compound, functional, remark, electron injection barrier [eV]
4H-SiC with an a-Zr0.8Nd0.2O1.9 overlayer, ML-r2SCAN with hybrid band edges, a learned potential made the glass; this method failed a lab check; 4f levels left out, 0.29
GaN with an a-Tm0.7Ca0.3O1.35 overlayer, ML-r2SCAN with hybrid band edges, a learned potential made the glass; this method failed a lab check; 4f levels left out, 1.39
MoS2 monolayer with an a-Zr0.8Si0.2O2 overlayer, ML-r2SCAN with hybrid band edges, a learned potential made the glass; this method failed a lab check, 1.95
3C-SiC with an a-Ge0.8B0.2O1.9 overlayer, ML-r2SCAN with hybrid band edges, a learned potential made the glass; this method failed a lab check, 1.29
GaN with an a-Ba0.7Sm0.3O1.59N0.18 overlayer, ML-r2SCAN with hybrid band edges, a learned potential made the glass; this method failed a lab check; 4f levels left out, 0.94
4H-SiC with an a-La0.6Er0.4O1.09N0.27 overlayer, ML-r2SCAN with hybrid band edges, a learned potential made the glass; this method failed a lab check; 4f levels left out, -0.16
GaN with an a-Ho0.7Tm0.3O1.41Sr0.16 overlayer, ML-r2SCAN with hybrid band edges, a learned potential made the glass; this method failed a lab check; 4f levels left out, 1.32
WSe2 monolayer with an a-Ta0.7Ca0.3O1.25N0.53 overlayer, ML-r2SCAN with hybrid band edges, a learned potential made the glass; this method failed a lab check, 0.87
4H-SiC with an a-Y0.7Tb0.3O1.09N0.27 overlayer, ML-r2SCAN with hybrid band edges, a learned potential made the glass; this method failed a lab check; 4f levels left out, -0.22
Si with an a-B0.8Sc0.2O1.5 overlayer, ML-r2SCAN with hybrid band edges, a learned potential made the glass; this method failed a lab check, 2.87
GaAs with an a-Ca2Sm2O5 overlayer, ML-r2SCAN with hybrid band edges, a learned potential made the glass; this method failed a lab check; 4f levels left out, 1.55
amorphous Ti0.6Al0.4O1.31N0.33 on GaN, ML-r2SCAN with hybrid band edges, a learned potential made the glass; this method failed a lab check, 0.67